Surrogate-model predictions

formula; functional; remark; work of separation [J/m²]
hexagonal TaS₂(0001)/tetragonal InGaP₂(112) [zincblende (110)] interface; surrogate r²SCAN+rVV10; this method failed a lab check: work of separation; 0.44
α-MoGe₂(101)/tetragonal Nb₅Se₄(110) interface; surrogate r²SCAN+rVV10; -; 1.82
fcc Pd(111)/L10 MnPt(110) interface; surrogate r²SCAN+rVV10; -; 4.06
I4/mmm Hf3Te2(001) on Pmn21 Cu2ZnSiS4(010); surrogate r²SCAN+rVV10; this method failed a lab check: work of separation; 0.34
Pm-3m TmIn3(110) on Cc Ga2Se3(010); surrogate r²SCAN+rVV10; this method failed a lab check: work of separation; 1.34
tetragonal Ca₄As₂O(001)/rhombohedral CrBr₃(0001) interface; surrogate r²SCAN+rVV10; -; 0.35
orthorhombic LaGaO₃(001)/tetragonal InGaP₂(112) [zincblende (110)] interface; surrogate r²SCAN+rVV10; -; 1.53
rock-salt LaBi(100)/tetragonal Nb₄N₅(001) interface; surrogate r²SCAN+rVV10; -; 1.53
orthorhombic IrGe(001)/ZrSi2-type HfGe₂(010) interface; surrogate r²SCAN+rVV10; -; 2.94
rhombohedral Sr₂NI(101̄4)/rhombohedral RbYS₂(101̄4) interface; surrogate r²SCAN+rVV10; -; 1.02
Cmcm NbB(010) on Fd-3m Bi2Ir2O7(100); surrogate r²SCAN+rVV10; -; 4.21
Pm-3m SrHg(111) on Pm-3n V3Ge(100); surrogate r²SCAN+rVV10; -; 2.04
α-MoGe₂(001)/tetragonal HfH₂(101) interface; surrogate r²SCAN+rVV10; -; 2.58
Pm-3m CoGa(110) on C2/m Ti8Se3(20-1); surrogate r²SCAN+rVV10; -; 3.75
P-421c Pd4S(100) on Fd-3m Si(110); surrogate r²SCAN+rVV10; this method failed a lab check: work of separation; 3.92
tetragonal InGaP₂(100) [zincblende (110)]/cubic Ca₃SnO(110) interface; surrogate r²SCAN+rVV10; -; 1.13
delafossite PtCoO₂(011̄2)/tetragonal ZnGeAs₂(101) interface; surrogate r²SCAN+rVV10; this method failed a lab check: work of separation; 0.82
D0a TaNi₃(010)/cubic LaCd(100) interface; surrogate r²SCAN+rVV10; -; 3.71
rock-salt HgPo(100)/hexagonal ZrNi₃(0001) interface; surrogate r²SCAN+rVV10; -; 2.43
ferroelectric orthorhombic ZrO₂(100)/cubic C(100) interface; surrogate r²SCAN+rVV10; -; 2.84
bcc W(100)/tetragonal TiAlN₂(110) [rock salt (100)] interface; surrogate r²SCAN+rVV10; -; 3.31
D03 LaMg₃(100)/tetragonal Si₃Ge(112) [diamond structure (110)] interface; surrogate r²SCAN+rVV10; this method failed a lab check: work of separation; 2.55
β-WP₂(021)/tetragonal NbP(101) interface; surrogate r²SCAN+rVV10; -; 2.33
orthorhombic FeAl₃Si₂(001)/rhombohedral LiRhO₂(101̄4) interface; surrogate r²SCAN+rVV10; this method failed a lab check: work of separation; 3.37